{"compound": "orthorhombic Hf₄Sc₂NbC₂N₅", "space_group": "Cmcm", "method": "ML-DFT-r2SCAN", "reflectivity at the bottom of the spectral dip [%]": 19}
{"compound": "orthorhombic MgSc₂Zn₇Ir₂Au₂", "space_group": "Pmmm", "method": "ML-DFT-r2SCAN", "reflectivity at the bottom of the spectral dip [%]": 46}
{"compound": "Cs4Ca2Sn6BPt3", "space_group": "Pm", "method": "ML-r2SCAN+rVV10", "reflectivity at the bottom of the spectral dip [%]": 34}
{"compound": "tetragonal La₃Hf₁₈Ge₃As₁₀", "space_group": "P4mm", "method": "ML-DFT-r2SCAN", "reflectivity at the bottom of the spectral dip [%]": 41}
{"compound": "orthorhombic TaNbZn₄", "space_group": "Cmmm", "method": "ML-DFT-r2SCAN", "reflectivity at the bottom of the spectral dip [%]": 44}
{"compound": "tetragonal Ba₂Pd₄SnSi₃", "space_group": "P-4m2", "method": "ML-DFT-r2SCAN", "reflectivity at the bottom of the spectral dip [%]": 33}
{"compound": "In6PtBi2", "space_group": "P-62m", "method": "ML-DFT-r2SCAN", "reflectivity at the bottom of the spectral dip [%]": 68}
{"compound": "orthorhombic Li₃CaMgGe₄", "space_group": "Amm2", "method": "ML-DFT-r2SCAN", "reflectivity at the bottom of the spectral dip [%]": 38}